These calculated values have been blurred a little, so none is exact.

[approximate r²SCAN (VASP, relaxed)] The segregation energy from the bulk for the selenium impurity occupying silicon site 2 in plane 2, surrounded by 4 Si, at an amorphous Ni0.50Si0.50 contact on silicon (sample 4) is -1.41 eV.
Approximate r²SCAN (VASP, relaxed, force limit: 0.01) segregation energy from the bulk for Al for Ge in plane 5 (site 3, with 3 Ge and 1 Si as neighbours) at a contact of amorphous Ti0.50(Si,Ge)0.50 on Si0.5Ge0.5, sample 9: about -0.4 eV.
The segregation energy from the bulk for Si-site Ga at the junction of amorphous Ti0.33Si0.67 with Si (sample no. 2, layer 1, site no. 3, local environment: 2 Ti, 4 Si), according to approximate r²SCAN (VASP, relaxed), is -1.07 eV.
Evaluating the segregation energy from the bulk for the antimony impurity occupying silicon site 1 in plane 4, surrounded by 4 Si, at an amorphous Zr0.50Si0.50 contact on silicon (sample 2) with approximate r²SCAN (VASP, relaxed) gives about -0.55 eV.
Modelling B for Ge in plane 2 (site 2, with 2 Ge and 2 Si as neighbours) at a contact of amorphous Ti0.62(Si,Ge)0.38 on Si0.5Ge0.5, sample 1 with approximate HSE06 (Ansatz, unrelaxed, k points: 2), one finds that the segregation energy from the bulk is about -0.22 eV.
The table lists the approximate HSE06 (VASP, unrelaxed, k points: 2) segregation energy from the bulk for the a-Ti0.50(Si,Ge)0.50/Si0.5Ge0.5 junction (sample 10) with one Ge atom of the amorphous film (site 11, next to 6 Ti and 2 Si) replaced by P as -1.65 eV.
